Estimated by a model fitted to DFT

- HfZrO4 in Pc, B on Zr's site next to Fe on Hf's site, an ordered alloy: ML-HSE06 complex binding energy for total charge +1 0.71 eV
- α-quartz SiO2, Ge replacing a Si atom next to Te substituting for O: ML-HSE06 (remark: shallow levels aren't counted) 0/-1 ionization level above the VBM 6.73 eV
- wurtzite GaN in P63mc, N_i defect with W at a site normally held by Ga as its nearest neighbour: ML-HSE06 (remark: shallow levels aren't counted) charge transition level (+3/+2) below the conduction band minimum 2.86 eV
- corundum (Al2O3), carbon substituting for aluminum next to a N_i interstitial: estimated HSE06 charge-neutral pair binding energy 4.45 eV
- 4H-SiC, nearest-neighbor pair of interstitial Cu and Sb replacing a Si atom: ML-predicted HSE06 pair binding energy at total charge +2 -0.42 eV
- HfO2, substitutional Y on the Hf sublattice diffusing with a Hf vacancy [-5], polar orthorhombic: ML-estimated r2SCAN migration barrier 2.89 eV
- silicon, substitutional Ag impurity next to an interstitial vanadium atom: surrogate HSE06 hybrid DFT binding energy of the complex for neutral defects (positive = bound) 2.04 eV
- cubic BN, Si_B-Na_i complex: estimated HSE06 (remark: shallow levels aren't counted) ε(+2/+1) − E_V 4.33 eV
- monoclinic ZrO2, one Ba atom in place of a host Zr atom immediately neighbouring the N interstitial: surrogate HSE06 complex binding energy for total charge -4 -0.46 eV
- germanium, S on Ge's site next to Te on Ge's site: estimated HSE06 binding energy (positive if they attract) (S_Ge(0) + Te_Ge(+2) → S_Ge–Te_Ge(+2)) 1.47 eV
- wurtzite AlN, Sn_Al substitution beside silicon replacing a nitrogen atom: surrogate HSE06 (remark: shallow levels aren't counted) ε(+1/0) referenced to the valence band edge 1.77 eV